Properties predicted by machine learning for possibly hypothetical materials.

With ML-r2SCAN, we obtain for AgGeF3 [P21/c] (at 300 K) an anharmonic linewidth/frequency (heat-capacity-weighted, %) of 7.90. Calculations on V2OCl5 [P1, #1] (at a temperature of 300 K) with ML-r2SCAN+U yield an anharmonic linewidth/frequency (heat-capacity-weighted, %) of 2.20. Calculations on Cr5Nb2O12 [Pmn21] (at 300 K) with ML-r2SCAN+U yield an anharmonic linewidth/frequency (heat-capacity-weighted, %) of 1.08. Calculations on SrMg14NiO16 [Pmmm, #47] (at a temperature of 300 K) with ML-r2SCAN+U yield an anharmonic linewidth/frequency (heat-capacity-weighted, %) of 3.22. Calculations on Li4RhSnO6 [C2, #5] (at a temperature of 300 K) with ML-r2SCAN+U yield an anharmonic linewidth/frequency (heat-capacity-weighted, %) of 4.98. With ML-r2SCAN, we obtain for RbScSi [P4/nmm] (at 300 K) an anharmonic linewidth/frequency (heat-capacity-weighted, %) of 1.49. With ML-r2SCAN, we obtain for ordered Mg0.25Zn0.75S [P-43m, #215] (at a temperature of 300 K) an anharmonic linewidth/frequency (heat-capacity-weighted, %) of 1.15. With ML-r2SCAN, we obtain for Ga2Sn2S5 [Pna2_1, #33] (at a temperature of 300 K) an anharmonic linewidth/frequency (heat-capacity-weighted, %) of 2.95. Calculations on SnHAsO3 [Cc, #9] (at a temperature of 300 K) with ML-r2SCAN+rVV10 yield an anharmonic linewidth/frequency (heat-capacity-weighted, %) of 4.12. With ML-r2SCAN, we obtain for Y2TiO5 [Cmcm, #63] (at a temperature of 300 K) an anharmonic linewidth/frequency (heat-capacity-weighted, %) of 3.01. With ML-r2SCAN, we obtain for Ca9O2Br14 [P-3, #147] (at a temperature of 300 K) an anharmonic linewidth/frequency (heat-capacity-weighted, %) of 4.45. With ML-r2SCAN+rVV10, we obtain for Ca5MgSe6 [C2/m, #12] (at a temperature of 300 K) an anharmonic linewidth/frequency (heat-capacity-weighted, %) of 1.44.